formula, symmetry, functional, result
TbPd5Ge(001) slab, P4/mmm, ML-RPBE, adsorption energy of O by RPBE 0.52 eV
Rb3Sr2F7, I4/mmm, ML-r²SCAN, electronic permittivity 1.98
InAuS, R-3m, ML-r²SCAN and r²SCAN+rVV10, electronic permittivity 9.9
Zr5Si, Imm2, ML-r²SCAN, plasma frequency 2.73 eV